ML-r²SCAN gives LaRuN3 (Pnma) a compression modulus of 167 GPa.